ML estimates

- ZrP2O7 (space group No. 14): ML-r²SCAN shifted to the HSE06 gap direct absorption coefficient at 589 nm 0.0 per μm
- B7AsP6 (space group No. 9): ML-DFT (r2SCAN) mean LO phonon frequency ωLO 84.5 meV